ML estimates for materials that may not exist (not simulated directly)

[ML-r²SCAN] CaTi₂CO₆ in Amm2: max. polar LO freq. = 1609 cm-1